Estimates from a network trained on simulations

formula & functional & remark & electron injection barrier [eV] \\
\hline
single-layer indium monoselenide supported on copper(110) & ML-r²SCAN+rVV10 with HSE06 band edges & this method failed a lab check & 0.18 \\
single-layer tin monoxide supported on palladium(100) & ML-r²SCAN+rVV10 with HSE06 band edges & this method failed a lab check & 2.08 \\
single-layer tin diselenide supported on PdBi$_2$ & ML-r²SCAN+rVV10 with HSE06 band edges & this method failed a lab check & 0.08 \\
single-layer phosphorene supported on niobium diselenide & ML-r²SCAN+rVV10 with HSE06 band edges & this method failed a lab check & 1.33 \\